Estimates for ideal, clean interfaces

Calculations on LaZn(111) on HoHg(111) with estimated r2SCAN+rVV10 yield an interfacial work of separation of 2.57 J/m².

With estimated r2SCAN+rVV10, we obtain for Rh(100) on B₆O(101̄1) (remark: this method failed a lab check: work of separation) an interfacial work of separation of 3.77 J/m².

With estimated r2SCAN+rVV10, we obtain for WN(0001) on CuAl₂(101) an interfacial work of separation of 4.48 J/m².

Calculations on tetragonal MoO₂(001) on HoRh(110) with estimated r2SCAN+rVV10 yield an interfacial work of separation of 2.94 J/m².